1. a-HfO$_{1.71}$N$_{0.19}$ deposited on SiGe: ML-r2SCAN with hybrid band edges (remark: a learned potential made the glass; this method failed a lab check) ΔE$_c$ (Hf$_1$O$_{1.71}$N$_{0.19}$ relative to SiGe) 1.81 eV
2. amorphous Zr0.6Zn0.4O1.6 on monolayer WS2: ML-r2SCAN with hybrid band edges (remark: a learned potential made the glass; this method failed a lab check) ΔE$_c$ (Zr$_{0.6}$Zn$_{0.4}$O$_{1.6}$ relative to WS$_2$) 1.63 eV
3. a-P$_{0.5}$Ti$_{0.5}$O$_{1.64}$N$_{0.41}$ deposited on gallium nitride: ML-r2SCAN with hybrid band edges (remark: a learned potential made the glass; this method failed a lab check) ΔE$_c$ (P$_{0.5}$Ti$_{0.5}$O$_{1.64}$N$_{0.41}$ relative to GaN) 1.32 eV
4. a-Zr$_{0.9}$Ti$_{0.1}$O$_2$ deposited on 4H-SiC: ML-r2SCAN with hybrid band edges (remark: a learned potential made the glass; this method failed a lab check) ΔE$_c$ (Zr$_{0.9}$Ti$_{0.1}$O$_2$ relative to 4H-SiC) 0.15 eV
5. a-Y$_{0.7}$Pr$_{0.3}$O$_{1.5}$ deposited on 4H-SiC: ML-r2SCAN with hybrid band edges (remark: a learned potential made the glass; this method failed a lab check; 4f levels left out) ΔE$_c$ (Y$_{0.7}$Pr$_{0.3}$O$_{1.5}$ relative to 4H-SiC) -0.14 eV
6. a-Lu$_{0.5}$Ba$_{0.5}$O$_{0.76}$N$_{0.33}$ deposited on gallium nitride: ML-r2SCAN with hybrid band edges (remark: a learned potential made the glass; this method failed a lab check) ΔE$_c$ (Lu$_{0.5}$Ba$_{0.5}$O$_{0.76}$N$_{0.33}$ relative to GaN) 0.48 eV
7. a-Sn$_{0.6}$La$_{0.4}$O$_{1.2}$ deposited on silicon: ML-r2SCAN with hybrid band edges (remark: a learned potential made the glass; this method failed a lab check) ΔE$_c$ (Sn$_{0.6}$La$_{0.4}$O$_{1.2}$ relative to Si) 0.26 eV
8. a-BO$_{1.29}$N$_{0.14}$ deposited on gallium arsenide: ML-r2SCAN with hybrid band edges (remark: a learned potential made the glass; this method failed a lab check) ΔE$_c$ (B$_1$O$_{1.29}$N$_{0.14}$ relative to GaAs) 4.14 eV
9. a-B$_{0.9}$P$_{0.1}$O$_{1.6}$ deposited on gallium nitride: ML-r2SCAN with hybrid band edges (remark: a learned potential made the glass; this method failed a lab check) ΔE$_c$ (B$_{0.9}$P$_{0.1}$O$_{1.6}$ relative to GaN) 4.77 eV
10. a-Si$_{0.6}$Zr$_{0.4}$O$_2$ deposited on germanium: ML-r2SCAN with hybrid band edges (remark: a learned potential made the glass; this method failed a lab check) ΔE$_c$ (Si$_{0.6}$Zr$_{0.4}$O$_2$ relative to Ge) 3.37 eV
11. a-Al$_{0.6}$Si$_{0.4}$O$_{0.38}$N$_{0.88}$ deposited on 1L-WS$_2$: ML-r2SCAN with hybrid band edges (remark: a learned potential made the glass; this method failed a lab check) ΔE$_c$ (Al$_{0.6}$Si$_{0.4}$O$_{0.38}$N$_{0.88}$ relative to WS$_2$) 1.50 eV
12. a-As$_{0.7}$Ti$_{0.3}$O$_{2.35}$ deposited on gallium nitride: ML-r2SCAN with hybrid band edges (remark: a learned potential made the glass; this method failed a lab check) ΔE$_c$ (As$_{0.7}$Ti$_{0.3}$O$_{2.35}$ relative to GaN) 1.39 eV
13. a-CaO deposited on SiGe$_3$: ML-r2SCAN with hybrid band edges (remark: a learned potential made the glass; this method failed a lab check) ΔE$_c$ (CaO relative to SiGe$_3$) 1.70 eV
14. amorphous Y0.7Al0.3O1.09N0.27 on GaAs: ML-r2SCAN with hybrid band edges (remark: a learned potential made the glass; this method failed a lab check) ΔE$_c$ (Y$_{0.7}$Al$_{0.3}$O$_{1.09}$N$_{0.27}$ relative to GaAs) 1.66 eV
15. a-Dy$_{0.6}$Si$_{0.4}$O$_{1.24}$N$_{0.31}$ deposited on 4H-SiC: ML-r2SCAN with hybrid band edges (remark: a learned potential made the glass; this method failed a lab check; 4f levels left out) ΔE$_c$ (Dy$_{0.6}$Si$_{0.4}$O$_{1.24}$N$_{0.31}$ relative to 4H-SiC) 1.06 eV
16. a-Hf$_{0.9}$Ga$_{0.1}$O$_{1.19}$N$_{0.51}$ deposited on 4H-SiC: ML-r2SCAN with hybrid band edges (remark: a learned potential made the glass; this method failed a lab check) ΔE$_c$ (Hf$_{0.9}$Ga$_{0.1}$O$_{1.19}$N$_{0.51}$ relative to 4H-SiC) 0.18 eV
17. a-Sc$_{0.9}$Ta$_{0.1}$O$_{1.6}$ deposited on InAlAs$_2$: ML-r2SCAN with hybrid band edges (remark: a learned potential made the glass; this method failed a lab check) ΔE$_c$ (Sc$_{0.9}$Ta$_{0.1}$O$_{1.6}$ relative to InAlAs$_2$) 1.73 eV
18. a-La$_{0.5}$Si$_{0.5}$O$_{1.5}$N$_{0.17}$ deposited on 4H-SiC: ML-r2SCAN with hybrid band edges (remark: a learned potential made the glass; this method failed a lab check) ΔE$_c$ (La$_{0.5}$Si$_{0.5}$O$_{1.5}$N$_{0.17}$ relative to 4H-SiC) 1.63 eV
19. amorphous Sr0.5Ta0.5O1.07N0.46 on monolayer WS2: ML-r2SCAN with hybrid band edges (remark: a learned potential made the glass; this method failed a lab check) ΔE$_c$ (Sr$_{0.5}$Ta$_{0.5}$O$_{1.07}$N$_{0.46}$ relative to WS$_2$) 2.45 eV
20. amorphous La0.9Zn0.1O1.45 on GaN: ML-r2SCAN with hybrid band edges (remark: a learned potential made the glass; this method failed a lab check) ΔE$_c$ (La$_{0.9}$Zn$_{0.1}$O$_{1.45}$ relative to GaN) 1.59 eV
21. amorphous La0.8Sm0.2O1.5 on 4H-SiC: ML-r2SCAN with hybrid band edges (remark: a learned potential made the glass; this method failed a lab check; 4f levels left out) ΔE$_c$ (La$_{0.8}$Sm$_{0.2}$O$_{1.5}$ relative to 4H-SiC) -0.03 eV
22. a-La$_{0.6}$Be$_{0.4}$O$_{1.3}$ deposited on gallium nitride: ML-r2SCAN with hybrid band edges (remark: a learned potential made the glass; this method failed a lab check) ΔE$_c$ (La$_{0.6}$Be$_{0.4}$O$_{1.3}$ relative to GaN) 1.86 eV
23. a-Sc$_{0.6}$Mg$_{0.4}$O$_{1.3}$ deposited on 1L-WSe$_2$: ML-r2SCAN with hybrid band edges (remark: a learned potential made the glass; this method failed a lab check) ΔE$_c$ (Sc$_{0.6}$Mg$_{0.4}$O$_{1.3}$ relative to WSe$_2$) 2.42 eV
24. a-Ge$_{0.5}$Ta$_{0.5}$O$_{1.37}$N$_{0.59}$ deposited on gallium nitride: ML-r2SCAN with hybrid band edges (remark: a learned potential made the glass; this method failed a lab check) ΔE$_c$ (Ge$_{0.5}$Ta$_{0.5}$O$_{1.37}$N$_{0.59}$ relative to GaN) 0.93 eV
25. amorphous Zr0.9Ga0.1O1.95 on GaN: ML-r2SCAN with hybrid band edges (remark: a learned potential made the glass; this method failed a lab check) ΔE$_c$ (Zr$_{0.9}$Ga$_{0.1}$O$_{1.95}$ relative to GaN) 1.36 eV
26. amorphous Si0.7Nd0.3O1.85 on GaN: ML-r2SCAN with hybrid band edges (remark: a learned potential made the glass; this method failed a lab check; 4f levels left out) ΔE$_c$ (Si$_{0.7}$Nd$_{0.3}$O$_{1.85}$ relative to GaN) 3.21 eV
27. amorphous Ta0.6Ti0.4O2.3 on GaN: ML-r2SCAN with hybrid band edges (remark: a learned potential made the glass; this method failed a lab check) ΔE$_c$ (Ta$_{0.6}$Ti$_{0.4}$O$_{2.3}$ relative to GaN) 0.97 eV
28. a-Sc$_{0.8}$Ba$_{0.2}$O$_{1.4}$ deposited on 4H-SiC: ML-r2SCAN with hybrid band edges (remark: a learned potential made the glass; this method failed a lab check) ΔE$_c$ (Sc$_{0.8}$Ba$_{0.2}$O$_{1.4}$ relative to 4H-SiC) 0.51 eV
29. a-Ho$_{0.6}$Mg$_{0.4}$O$_{0.79}$N$_{0.34}$ deposited on gallium nitride: ML-r2SCAN with hybrid band edges (remark: a learned potential made the glass; this method failed a lab check; 4f levels left out) ΔE$_c$ (Ho$_{0.6}$Mg$_{0.4}$O$_{0.79}$N$_{0.34}$ relative to GaN) 0.67 eV
30. amorphous Ta0.7Dy0.3O2.2 on GaN: ML-r2SCAN with hybrid band edges (remark: a learned potential made the glass; this method failed a lab check; 4f levels left out) ΔE$_c$ (Ta$_{0.7}$Dy$_{0.3}$O$_{2.2}$ relative to GaN) 1.51 eV
31. a-LaO$_{0.33}$N$_{0.78}$ deposited on 1L-MoS$_2$: ML-r2SCAN with hybrid band edges (remark: a learned potential made the glass; this method failed a lab check) ΔE$_c$ (La$_1$O$_{0.33}$N$_{0.78}$ relative to MoS$_2$) 1.64 eV
32. a-CaO$_{1.29}$Zr$_{0.14}$ deposited on gallium nitride: ML-r2SCAN with hybrid band edges (remark: a learned potential made the glass; this method failed a lab check) ΔE$_c$ (Ca$_1$O$_{1.29}$Zr$_{0.14}$ relative to GaN) 1.21 eV